Neural-network predictions for real and hypothetical materials (not first-principles results):

ML-r²SCAN+rVV10 predicts that Ti (10-11) [P6₃/mmc] on top of Mo (110) [Im-3m], lattice match 2 has a minimum atom–atom distance between film and substrate of 2.52 angstrom. ML-r²SCAN+rVV10 predicts that NdZn (110) [Pm-3m] on top of Sc₅Si₃ (10-10) [P6₃/mcm] has a minimum atom–atom distance between film and substrate of 2.63 angstrom. ML-r²SCAN+rVV10 gives Pm-3m YPt3(110) on Im-3m W(110) a minimum atom–atom distance between film and substrate of 2.54 angstrom. ML-r²SCAN+rVV10 predicts that RhF₃ (10-14) [R-3c] on top of MoSe₂ (0001) [P6₃/mmc], lattice match 2 has a minimum atom–atom distance between film and substrate of 2.61 angstrom. ML-r²SCAN+rVV10 predicts that Rh₂S₃ (010) [Pbcn] on top of GaAs (100) [F-43m], lattice match 2 has a minimum atom–atom distance between film and substrate of 2.32 angstrom. ML-r²SCAN+rVV10 predicts that ZnSiN₂ (100) [Pna2₁] on top of WS₂ (0001) [P6₃/mmc] has a minimum atom–atom distance between film and substrate of 2.87 angstrom. ML-r²SCAN+rVV10 predicts that GaSe (0001) [P-6m2] on top of NbAs₂ (10-1) [C2/m] has a minimum atom–atom distance between film and substrate of 3.39 angstrom. ML-r²SCAN+rVV10 predicts that TlBr (110) [Pm-3m] on top of MoS₂ (0001) [P6₃/mmc] has a minimum atom–atom distance between film and substrate of 3.40 angstrom.